Estimates for ideal, clean interfaces

[surrogate r2SCAN+rVV10] Al₃Sc (111) bonded to BiOCl (001) (remark: this method failed a lab check: a work of adhesion's change between two substrates): work of separation W_sep = 0.44 J m-2
[surrogate r2SCAN+rVV10] tetragonal CoPt (001) on tetragonal NdOBr (001) (remark: this method failed a lab check: work of separation): work of separation W_sep = 0.6 J m-2
[surrogate r2SCAN+rVV10] orthorhombic PtSi (100) on orthorhombic InGaN₂ (100) [wurtzite (11-20)] (remark: this method failed a lab check: work of separation): work of separation W_sep = 2.56 J m-2
[surrogate r2SCAN+rVV10] cubic HoMg (110) on tetragonal TiSb₂ (112): work of separation W_sep = 2.24 J m-2
[surrogate r2SCAN+rVV10] cubic ZnRh₂O₄ (100) on tetragonal OsAl₂ (001): work of separation W_sep = 3.63 J m-2
[surrogate r2SCAN+rVV10] cubic Pb (111) on orthorhombic Ni₂Si (101): work of separation W_sep = 2.09 J m-2
[surrogate r2SCAN+rVV10] cubic SrHg (100) on cubic HfMo₂ (110): work of separation W_sep = 2.56 J m-2
[surrogate r2SCAN+rVV10] cubic Ta₃Al₂C (110) on cubic CoGa (110): work of separation W_sep = 3.68 J m-2
[surrogate r2SCAN+rVV10] tetragonal AgInSe₂ (110) on rhombohedral Ba₂BiSbO₆ (112̄0): work of separation W_sep = 0.63 J m-2
[surrogate r2SCAN+rVV10] rhombohedral RbLuS₂ (0001) on rhombohedral Al₄C₃ (0001): work of separation W_sep = 0.26 J m-2
[surrogate r2SCAN+rVV10] tetragonal Mo₂N (001) on tetragonal Sr₂Nb₅O₉ (001): work of separation W_sep = 2.91 J m-2
[surrogate r2SCAN+rVV10] cubic Pd₁₆S₇ (110) on cubic SnF₃ (110) (remark: this method failed a lab check: work of separation): work of separation W_sep = 0.84 J m-2